# Learned estimates of DFT results for materials that may not exist

With ML-r2SCAN meta-GGA, we obtain for Sc2HfAg5 [I4/mmm] an ε1 at 633 nm of -1.6.
With ML-r2SCAN meta-GGA, we obtain for Zr2AgSi [I4/mmm] an ε1 at 633 nm of 0.0.
With ML-r2SCAN meta-GGA, we obtain for Mg3In4Si [I4/mcm] an ε1 at 633 nm of -29.7.
With ML-r2SCAN meta-GGA, we obtain for SrLa3Ag4 [Pmm2] an ε1 at 633 nm of -7.5.
With ML-r2SCAN meta-GGA, we obtain for Mn6Zn3Co4As3Cl6 [P4mm] an ε1 at 633 nm of 8.7.
Calculations on La3Pd2Zn9 [Immm] with ML-r2SCAN meta-GGA yield an ε1 at 633 nm of -8.7.
With ML-r2SCAN meta-GGA, we obtain for PbAs [Pnma] an ε1 at 633 nm of 8.8.
Calculations on Ca2GaSn [P21/m] with ML-r2SCAN meta-GGA yield an ε1 at 633 nm of 7.3.
With ML-r2SCAN meta-GGA, we obtain for SnFeRh2C [P4/mmm] an ε1 at 633 nm of 4.1.
Calculations on Ca6Ni2Sn [P63/m] with ML-r2SCAN meta-GGA yield an ε1 at 633 nm of -1.6.
Calculations on Cd2InSb2 [P-3m1] with ML-r2SCAN+rVV10 yield an ε1 at 633 nm of 11.1.
With ML-r2SCAN meta-GGA, we obtain for LaAu5Ge2 [Immm] an ε1 at 633 nm of -2.0.
Calculations on Y3MoAl8 [R3m] with ML-r2SCAN meta-GGA yield an ε1 at 633 nm of 5.5.
Calculations on La3Ni2Rh4 [C2/m] with ML-r2SCAN meta-GGA yield an ε1 at 633 nm of -0.8.
Calculations on Sr2SnZn6 [Fm-3m] with ML-r2SCAN meta-GGA yield an ε1 at 633 nm of -14.6.
With ML-r2SCAN meta-GGA, we obtain for BaScAgGe3 [Fmmm] an ε1 at 633 nm of 7.0.